Estimates from a network trained on simulations for real and hypothetical materials (not calculations)

## tungsten-zirconium-cobalt-phosphorus glass (70 at.% W, 19 at.% Zr, 6 at.% Co and 5 at.% P)
ML-DFT (r2SCAN) results
remark: a learned potential made the glass; the modulus is about 15% above a fully relaxed glass's
E: 169 GPa

## germanium-arsenic-antimony-tellurium glass (29 at.% Ge, 12 at.% As, 13 at.% Sb and 46 at.% Te)
ML-r2SCAN+rVV10 results
remark: a learned potential made the glass
E: 25 GPa